Predictions of a model fitted to DFT for materials that may not exist (not first-principles results):

ML-r2SCAN+rVV10 with HSE06 band edges run on Al(111) on SnO2(101) (rutile structure) finished: Schottky barrier Φn = -0.4 eV